Machine-learning estimates for known or invented materials (not calculations).

When monoclinic CrVSe$_3$ (#11) is calculated with ML-HSE06, the high-frequency relative permittivity is 11.4.
When HfSnSe4 (P4122) is calculated with ML-HSE06, the high-frequency relative permittivity is 8.9.
When triclinic CsNiH$_{28}$C$_{24}$I$_5$N$_6$ (#2) is calculated with ML-r2SCAN, the r2SCAN-calculated ε$_{inf}$ is 3.23.
We ran ML-r2SCAN on Fr8Cd5BiSbAs4 (P21) and found that its high-frequency relative permittivity is 7.64.
We ran ML-r2SCAN on tetragonal K$_2$ZnTe$_2$ (#115) and found that its r2SCAN-calculated ε$_{inf}$ is 5.15.
When ZnSi8O4F4·4H2O (P-1) is calculated with ML-HSE06, the high-frequency relative permittivity is 2.52.
When cubic Sr$_4$Al$_6$Se$_{12}$Te (#217) is calculated with ML-r2SCAN, the high-frequency relative permittivity is 4.73.
When tetragonal NbPO$_4$ (#82) is calculated with ML-HSE06, the high-frequency relative permittivity is 3.89.
We ran ML-HSE06 on monoclinic Rb$_{10}$In$_6$Ga$_9$ (#4) and found that its high-frequency relative permittivity is 11.4.
When Ba3CaCo2O8 (P42/mbc) is calculated with ML-HSE06, the high-frequency relative permittivity is 4.60.
We ran ML-HSE06 on triclinic BaNaSnPbF$_{11}$ (#2) and found that its high-frequency relative permittivity is 2.24.
We ran ML-HSE06 on triclinic Sr$_2$ZrSn$_4$O$_{12}$ (#2) and found that its high-frequency relative permittivity is 3.45.
When DyVO4 (I41/amd) is calculated with ML-r2SCAN, the r2SCAN-calculated ε$_{inf}$ is 4.00.
When monoclinic H$_{30}$C$_{28}$Se$_3$Br$_2$O$_3$ (#15) is calculated with ML-PBE0, the high-frequency relative permittivity is 2.92.
When orthorhombic YCd$_2$O$_2$(AsO$_4$) (#36) is calculated with ML-r2SCAN, the r2SCAN-calculated ε$_{inf}$ is 3.74.
We ran ML-HSE06 on LuTiNbO6 (P-31c) and found that its high-frequency relative permittivity is 4.62.